Task: estimate the ML-DFT-r2SCAN result for cubic Ti6Sn2N (Fm-3m).
Answer: density of states at the Fermi level with spin-orbit coupling 0.576 per eV per atom

Q: What does ML-r2SCAN+U and HSE06 give for trigonal SrCoMgO6 (P312)?
A: The longitudinal piezoelectric d constant maximised over direction is 3.2 pC/N.

Q: What does ML-DFT-r2SCAN give for CsNaCoSe2 (P3221)?
A: The magnon band width is 75 meV.

Q: What does ML-DFT-r2SCAN give for tetragonal CaCo2GeSn (I4mm)?
A: The elastic stiffness constant C44 is 50.7 GPa.

Task: estimate the ML-DFT-r2SCAN result for monoclinic Ba3PdAl3 (C2/m).
Answer: cohesion energy 3.35 eV per atom

Task: estimate the ML-r2SCAN+rVV10 result for Si2SbSe3 (P21/m).
Answer: vib. free energy (1000 K) -404 meV atom⁻¹

Q: What does ML-DFT-r2SCAN give for AlIn3AgSnS7 (I-4)?
A: The vib. free energy (298 K) is -25 meV atom⁻¹.

Task: estimate the ML-r2SCAN shifted to the HSE06 gap result for HgLa2SnO6 (R-3).
Answer: static refractive index n(0) 2.11

Q: What does ML-DFT-r2SCAN give for triclinic Ni3SrSb2O9 (P-1) (for T = 300 K)?
A: The thermal-conductivity-weighted median phonon lifetime is 11.9 ps.

Task: estimate the ML-DFT-r2SCAN result for orthorhombic Y4InAlO (Cmcm).
Answer: vib. free energy (50 K) 30.3 meV atom⁻¹

Q: What does ML-DFT-r2SCAN give for orthorhombic RaZr2(SeO3)2Br2 (Cmcm)?
A: The m_e*[001] is 2.37 mₑ.

Q: What does ML-DFT-r2SCAN give for orthorhombic Sc6InCo5 (Immm)?
A: The absorptive part of the interband relative permittivity at 5 eV is 9.1.

Task: estimate the ML-DFT-r2SCAN result for tetragonal Ta4InSn (I4/mmm).
Answer: reflectivity (633 nm) 51.1 %

Task: estimate the ML-r2SCAN+rVV10 with HSE06 band edges result for a vanadium-for-magnesium substitution in orthorhombic Ba2MgBi2 (Cmc2_1) (remark: further charges may be stable).
Answer: E_c − ε(0/1-) 0.08 eV

Q: What does ML-DFT-r2SCAN give for tetragonal Th2CoC2 (I4/mmm)?
A: The total DOS at the Fermi energy is 0.383 per eV per atom.

Q: What does ML-r2SCAN+rVV10 and r2SCAN give for rhombohedral Be3Al2Te6 (R3)?
A: The maximum thickness-shear electromechanical coupling coefficient k² is 0.5 %.

Task: estimate the ML-DFT-r2SCAN result for monoclinic AlPd2Zn2 (Cm).
Answer: DOS at the Fermi level 0.272 per eV per atom

Task: estimate the ML-r2SCAN+U result for monoclinic BaAcCoO4 (Cm).
Answer: lowest plasmon frequency 3.8 eV

Q: What does ML-r2SCAN+rVV10 shifted to the HSE06 gap give for hexagonal Rb3P (P6_3/mmc)?
A: The 589 nm refractive index is 2.42.

Q: What does ML-DFT-r2SCAN give for tetragonal VMnIrGa (I-4m2)?
A: The v_t is 2.55 km/s.

Q: What does ML-r2SCAN+rVV10 and r2SCAN give for SbOF (Cc)?
A: The Froehlich coupling parameter of the electron polaron is 3.02.

Q: What does ML-r2SCAN, against HSE06's band edges give for a sodium interstitial defect (Na_i) in triclinic ordered Hf0.75Zr0.25O2 (P-1)?
A: The depth ΔE of the deepest defect level from the closer of E_c and E_v is 0.64 eV.

Q: What does ML-r2SCAN+U give for Bi4W2TeO15 (C2/c) (at 300 K)?
A: The percentage of lattice thermal conductivity from wave-like tunnelling is 30.2.

Task: estimate the ML-DFT-r2SCAN result for tetragonal Rh2NbGa (I4/mmm).
Answer: cohesion energy 5.73 eV per atom